Surrogate-model predictions

Within ML-HSE06, the As_Ga-O_N complex in wurtzite GaN is found to have a pair binding energy (As_Ga(0) + O_N(+1) → As_Ga–O_N(+1)) of 0.88 eV. Cu interstitial in the -1 charge state in Si2N2O (Cmc21) (orthorhombic) was studied in ML-predicted r2SCAN, where its migration barrier equals 0.42 eV. A complex of P substituting for Se and substitutional Ge on the W site at nearest-neighbour separation in bulk 2H-WSe2 was studied in ML-HSE06, where its binding energy, neutral complex from neutral partners equals 0.16 eV. Sb on the N site paired with a N vacancy in WC-type TaN was studied in ML-estimated r2SCAN, where its hopping barrier for long-range diffusion equals 5.47 eV.